Neural-network predictions for real and hypothetical materials (not first-principles results):

Task: estimate the ML-r²SCAN result for CaRh$_2$As$_2$ in #129.
Answer: Drude plasma frequency 3.81 eV

Q: What does ML-r²SCAN give for ScGeH$_3$CO$_3$ in #148?
A: The m$_h$* is 5.1 mₑ.

Q: What does ML-GGA-PBEsol give for La$_6$Tl$_2$In$_6$FeAg$_2$Pt in #123?
A: The B$_0$ is 65 GPa.

Task: estimate the ML-r2SCAN+D3 result for amorphous Te15Si8Se77 (remark: a learned potential made the glass).
Answer: energy of formation (E$_{form}$) -0.03 eV atom⁻¹

Q: What does ML-r2SCAN+rVV10 give for Ti$_2$Zn$_3$SiGe$_3$O$_{15}$ in #150?
A: The κ$_L$ (avg., isotopically pure, 300 K, r2SCAN-BTE) is 3.9 W/mK.

Q: What does ML-r2SCAN+rVV10 give for InBr$_2$ in #52?
A: The predicted bandgap is 2.42 eV.

Q: What does ML-r2SCAN+rVV10 give for Fm-3m Al(111) on Fm-3m Ca(110), fit 4 (remark: this method failed a lab check)?
A: The work per unit area to separate the interface into two free surfaces is 1.56 J m⁻².

Q: What does ML-HSE give for PdPO$_3$F·3H$_2$O in #2?
A: The ε$_∞$ is 2.54.

Q: What does ML-r²SCAN give for RbHoF4 in Cmcm (remark: without LO-TO splitting)?
A: The ω$_{max}$(Γ) is 519 cm-1.

Q: What does ML-r2SCAN+rVV10 give for a film of Sb(0001) on Ta$_2$Si(112) (CuAl2 structure) (remark: this method failed a lab check)?
A: The reversible work per unit area to separate the interface into two free surfaces is 1.77 J m⁻².

Task: estimate the ML-r²SCAN result for a neutral O vacancy in K2NiSn3O8 in P4332 (O-rich).
Answer: defect formation energy 4.23 eV

Q: What does ML-r2SCAN+rVV10 give for the (011) surface plane of Zr$_3$Sc$_6$Nb$_3$Al$_6$W$_5$ in #63?
A: The surface energy is 2.23 J m⁻².